Surrogate-model predictions

We ran estimated r2SCAN+rVV10 on MoSi2-type TaNi2(001) covered by tetragonal TaAs(001) and found that its work of separation is 4.34 J m⁻².

When tetragonal TaTe4(100) covered by CsCl-type LiTl(100) is calculated with estimated r2SCAN+rVV10, the work of separation is 1.24 J m⁻².

We ran estimated r2SCAN+rVV10 on tetragonal Rb2HgO2(101) covered by trigonal Sm2O2Se(01-11) and found that its work of separation is 0.43 J m⁻².

When antifluorite Li2O(111) covered by orthorhombic Ca2SnO4(010) is calculated with estimated r2SCAN+rVV10, the work of separation is 1.56 J m⁻².

When hexagonal HfB2(11-20) covered by L12 NbIr3(100) is calculated with estimated r2SCAN+rVV10, the work of separation is 5.11 J m⁻².

We ran estimated r2SCAN+rVV10 on rhombohedral Ba2PCl(0001) covered by cubic HfO2(111) and found that its work of separation is 0.38 J m⁻².

We ran estimated r2SCAN+rVV10 on P4/mmm Ba2Nb5O9(001) on Pnnm OsP2(101) (remark: this method failed a lab check: work of separation) and found that its work of separation is 1.67 J m⁻².

We ran estimated r2SCAN+rVV10 on chalcopyrite MgGeP2(001) covered by rhombohedral RbErO2(0001) and found that its work of separation is 0.44 J m⁻².

We ran estimated r2SCAN+rVV10 on P4/nmm HfSiS(001) on P4/nmm ZrSiSe(001) and found that its work of separation is 1.05 J m⁻².

When Im-3m Li(100) on Pnma IrGe(101) is calculated with estimated r2SCAN+rVV10, the work of separation is 2.58 J m⁻².

When PbFCl-type BaHBr(001) covered by cubic GeTe(100) is calculated with estimated r2SCAN+rVV10, the work of separation is 0.23 J m⁻².

When the TiN(001)/B-terminated NbB2(0001) (aluminium diboride type) interface is calculated with estimated r2SCAN+rVV10 (remark: this method has passed no lab check, and failed one on pairs that react), the work of separation is 2.08 J m⁻².

We ran estimated r2SCAN+rVV10 on the Al3Sc(111)/O-terminated PdCoO2(0001) (delafossite type) interface (remark: this method has passed no lab check, and failed one on pairs that react) and found that its work of separation is 4.47 J m⁻².

When the Cd(0001)/MoB(112) (α-MoB type) interface is calculated with estimated r2SCAN+rVV10 (remark: this method has passed no lab check, and failed one on pairs that react), the work of separation is 1.86 J m⁻².

When tetragonal CuBSe2(101) covered by monoclinic Pd7Se2(001) is calculated with estimated r2SCAN+rVV10 (remark: this method failed a lab check: work of separation), the work of separation is 1.57 J m⁻².

When hexagonal CaAgP(10-10) covered by trigonal MgI2(0001) is calculated with estimated r2SCAN+rVV10, the work of separation is 0.36 J m⁻².

When In(101) on LaPO4(001) (monazite structure) is calculated with estimated r2SCAN+rVV10 (remark: this method failed a lab check: a work of adhesion's change between two substrates), the work of separation is 0.46 J m⁻².

When cubic Na2Se(110) covered by hexagonal Hf5Si3(10-10) is calculated with estimated r2SCAN+rVV10 (remark: this method failed a lab check: work of separation), the work of separation is 1.32 J m⁻².

We ran estimated r2SCAN+rVV10 on L21 Co2MnAl(100) covered by cubic Cu3Au(100) and found that its work of separation is 3.54 J m⁻².

We ran estimated r2SCAN+rVV10 on delafossite PtCoO2(0001) covered by orthorhombic HfSi(210) and found that its work of separation is 5.83 J m⁻².

We ran estimated r2SCAN+rVV10 on rhombohedral NaYS2(0001) covered by orthorhombic CaAg(010) (remark: this method failed a lab check: work of separation) and found that its work of separation is 0.6 J m⁻².

We ran estimated r2SCAN+rVV10 on rhombohedral KErS2(0001) covered by cubic LaSn3(111) (remark: this method failed a lab check: work of separation) and found that its work of separation is 0.28 J m⁻².

We ran estimated r2SCAN+rVV10 on monoclinic YTaO4(010) covered by rhombohedral MgCN2(11-20) and found that its work of separation is 1.09 J m⁻².

We ran estimated r2SCAN+rVV10 on P-3m1 Ge2As2Te5(0001) on P63/mmc Na3Sb(0001) and found that its work of separation is 0.46 J m⁻².